Machine-learning estimates, not calculations

1. body-centered cubic V(110) on tetragonal TeO2(110): estimated r2SCAN+rVV10 (remark: this method failed a lab check: work of separation) interface separation energy 4.65 J/m²
2. Cmcm TaB(111) on P63/mmc MnTe(0001): estimated r2SCAN+rVV10 (remark: this method failed a lab check: work of separation) interface separation energy 1.43 J/m²
3. hexagonal BaAg5(11-21) on cubic HoTl(100): estimated r2SCAN+rVV10 interface separation energy 2.17 J/m²
4. cubic Co2MnGa(110) on cubic Nb3Al2C(110): estimated r2SCAN+rVV10 interface separation energy 3.87 J/m²
5. face-centered cubic Pd(100) on monoclinic CuAl(10-1): estimated r2SCAN+rVV10 interface separation energy 4.48 J/m²
6. hexagonal NbSe2(0001) on 2H delafossite AgAlO2(10-10): estimated r2SCAN+rVV10 (remark: this method failed a lab check: work of separation) interface separation energy 0.41 J/m²
7. Re(0001) in contact with B-terminated TaB2(0001): estimated r2SCAN+rVV10 (remark: this method has passed no lab check, and failed one on pairs that react) work of interfacial separation per unit area 4.67 J/m²
8. orthorhombic LaRh(010) on hexagonal Zr(0001): estimated r2SCAN+rVV10 interface separation energy 2.56 J/m²
9. rhombohedral Y2C(0001) on cubic SrN2O6(111): estimated r2SCAN+rVV10 (remark: this method failed a lab check: work of separation) interface separation energy 4.03 J/m²
10. hexagonal WC(10-10) on rhombohedral RbTbSe2(0001): estimated r2SCAN+rVV10 (remark: this method failed a lab check: work of separation) interface separation energy 0.45 J/m²
11. Ibam V6Si5(011) on Fm-3m LaMg3(110): estimated r2SCAN+rVV10 interface separation energy 2.36 J/m²
12. tetragonal TiSb2(101) on rhombohedral KNdTe2(10-11): estimated r2SCAN+rVV10 (remark: this method failed a lab check: work of separation) interface separation energy 0.54 J/m²
13. cubic Pd16S7(110) on orthorhombic CaBr2(010): estimated r2SCAN+rVV10 (remark: this method failed a lab check: work of separation) interface separation energy 0.71 J/m²
14. α-W(100) on cubic TaIr3(100): estimated r2SCAN+rVV10 interface separation energy 6.17 J/m²
15. cubic Mo3Si(110) on tetragonal MnF2(110): estimated r2SCAN+rVV10 (remark: this method failed a lab check: work of separation) interface separation energy 1.63 J/m²
16. Pnma BeAl2O4(100) on Pnma Sr2Sn(101): estimated r2SCAN+rVV10 interface separation energy 2.46 J/m²
17. cubic YZn(100) on cubic YIr2(111): estimated r2SCAN+rVV10 interface separation energy 3.57 J/m²
18. Mo(110) in contact with GaN(11−20): estimated r2SCAN+rVV10 (remark: this method failed its lab check) work of interfacial separation per unit area 2.97 J/m²
19. tetragonal NbAs(001) on cubic PbS(100): estimated r2SCAN+rVV10 (remark: this method failed a lab check: work of separation) interface separation energy 2.93 J/m²
20. tetragonal Ni3P(110) on trigonal SrMg2As2(0001): estimated r2SCAN+rVV10 (remark: this method failed a lab check: work of separation) interface separation energy 1.32 J/m²
21. orthorhombic V6Si5(110) on cubic BAs(110): estimated r2SCAN+rVV10 (remark: this method failed a lab check: work of separation) interface separation energy 2.25 J/m²
22. orthorhombic Nb5B6(010) on bcc Cr(111): estimated r2SCAN+rVV10 interface separation energy 4.14 J/m²
23. tetragonal PdHg(111) on rhombohedral CuRhO2(01-12): estimated r2SCAN+rVV10 (remark: this method failed a lab check: work of separation) interface separation energy 1.56 J/m²
24. Nb(110) in contact with TaC(001): estimated r2SCAN+rVV10 (remark: this method has passed no lab check, and failed one on pairs that react) work of interfacial separation per unit area 3.7 J/m²